Formula & Symmetry & Theory & Remark & Result \\
\hline
melt-quenched amorphous 69.5In2O3-16.9WO3-13.6BaO (mol%) & - & ML-r²SCAN+rVV10 & a learned potential made the glass & ⟨CN_cation⟩ 5.7 \\
Sr2Y13Mg18Ga33 & P-43m, #215 & ML-r2SCAN meta-GGA & - & imaginary part of the dielectric constant due to interband transitions at 1.5 eV 36 \\
Ag3PS4(010) covered by ThNiSn(100) & - & ML-r²SCAN+rVV10 & - & interface dipole potential step ΔV -1.2 eV \\
Sr2GeO4 & Pnma & ML-r2SCAN meta-GGA & - & electron DOS effective mass 0.5 m₀ \\